{"formula": "orthorhombic SnCa2", "xc": "ML-r2SCAN+rVV10", "average lattice thermal conductivity κL at 300 K without isotope scattering (Boltzmann transport equation, r2SCAN) [W/m-K]": 1.68}